Learned estimates of DFT results for known or invented materials:

| compound | symmetry | theory | colour CIELAB (L*) |
|---|---|---|---|
| CuAgBi2 | P-3m1 | ML-r2SCAN | 87.9 |